Surrogate-model predictions

## Rh(111)–B-terminated MgB₂(0001) interface
ML-r2SCAN+rVV10 results
remark: this method has passed no lab check, and failed one on pairs that react
interfacial work of separation: 5.35 J m⁻²

## Sr(001)–baddeleyite-type ZrO₂(111) interface
ML-r2SCAN+rVV10 results
remark: this method failed a lab check: a work of adhesion's change between two substrates
interfacial work of separation: 0.83 J m⁻²

## cubic Nb₃Ge(111)/rhombohedral InSe(0001) junction
ML-r2SCAN+rVV10 results
remark: this method failed a lab check: work of separation
interfacial work of separation: 2.02 J m⁻²

## CsCl-type TbMg(100)/cubic ScPd₃(110) junction
ML-r2SCAN+rVV10 results
interfacial work of separation: 3.76 J m⁻²

## tetragonal FeNi(100)/hexagonal NbSe₂(0001) junction
ML-r2SCAN+rVV10 results
interfacial work of separation: 2 J m⁻²

## R-3m RbLuSe2(0001) on R-3c Al2O3(0001)
ML-r2SCAN+rVV10 results
interfacial work of separation: 0.58 J m⁻²

## cubic CoSi₂(111)/pyrochlore Bi₂Ru₂O₇(111) junction
ML-r2SCAN+rVV10 results
interfacial work of separation: 3.07 J m⁻²

## AgMg(110)–TiSi(110) interface
ML-r2SCAN+rVV10 results
remark: this method has passed no lab check, and failed one on pairs that react
interfacial work of separation: 1.86 J m⁻²

## cubic YZn(100)/kesterite-type Cu₂ZnSnS₄(100) junction
ML-r2SCAN+rVV10 results
remark: this method failed a lab check: work of separation
interfacial work of separation: 3.05 J m⁻²

## tetragonal MnGa(001)/3C-Ag(110) junction
ML-r2SCAN+rVV10 results
interfacial work of separation: 2.63 J m⁻²

## tetragonal TaAs(001)/tetragonal Zr₅Te₄(110) junction
ML-r2SCAN+rVV10 results
interfacial work of separation: 2.18 J m⁻²

## MgCu2-type NdPt₂(110)/cubic LaCd(110) junction
ML-r2SCAN+rVV10 results
interfacial work of separation: 2.88 J m⁻²

## cubic GaP(111)A/hexagonal BN(0001) junction
ML-r2SCAN+rVV10 results
interfacial work of separation: 0.39 J m⁻²

## Re(0001) on TaN(001) (rock salt structure)
ML-r2SCAN+rVV10 results
remark: this method has passed no lab check, and failed one on pairs that react
interfacial work of separation: 3.84 J m⁻²

## Ga(010)–SnO₂(101) interface
ML-r2SCAN+rVV10 results
remark: this method failed a lab check: a work of adhesion's change between two substrates
interfacial work of separation: 2.03 J m⁻²

## orthorhombic PdGe(101)/hexagonal ZrB₂(11-20) junction
ML-r2SCAN+rVV10 results
interfacial work of separation: 3.13 J m⁻²